Output of a DFT surrogate for real and hypothetical materials (not simulated directly):

Crystal & Symmetry & Case & Theory & Remark & Result \\
\hline
LiB13C2 & Imma & cobalt at the carbon position & ML-r2SCAN with HSE06 band edges & further charges may be stable & E(0/1-) - E_VBM 1.78 eV \\
La2Mo4O15 & P21/c & N on O's site, in the growth that favours it most & ML-r2SCAN with HSE06 band edges & further charges may be stable & formation energy (E_F = E_g/2) 3.79 eV \\
K2NbBr4F2 & P-1 & - & ML-r2SCAN+rVV10 & - & ΔH_f -2.14 eV atom⁻¹ \\
K2Cu3GeAsS6 & Pm & - & ML-r2SCAN, quasi-harmonic to first order & - & α_V/3 at 300 K (r2SCAN) 22.1 10⁻⁶/K \\
film of Na2O(110) on MgGeAs2(101) & - & - & ML-r2SCAN+rVV10 with HSE06 band edges & - & valence band step from the substrate to the film -2.02 eV \\
Mn6PbSn(10-12) & P-6m2 & - & ML-DFT-PBEsol & - & E_vac − E_F 4.17 eV \\
MgIr2O4 & Fd-3m & - & ML-DFT-r2SCAN & without LO-TO splitting & highest Γ-point phonon frequency 639 cm⁻¹ \\
amorphous Si52Ta48 oxide & - & - & ML-DFT-HSE06 & a learned potential made the glass & estimated bandgap energy with band tails included 5.10 eV \\
MgCdGe2P4 & I-4 & cobalt at the magnesium position, in the growth regime where the defect forms most readily & ML-r2SCAN with HSE06 band edges & further charges may be stable & formation energy (E_F = E_g/2) 1.54 eV \\
ZnF2(110)/MgSiN2(100) interface, coincidence cell 2 & - & - & ML-r2SCAN+rVV10 & this method failed a lab check & ideal work of separation 2.22 J m-2 \\
Na2MgPt2O6 & C2/m & - & ML-DFT-r2SCAN & - & estimated band-gap energy 2.40 eV \\
Nb4SnGeO14 & C2/c & - & ML-DFT-r2SCAN & without LO-TO splitting & highest Γ-point phonon frequency 910 cm⁻¹ \\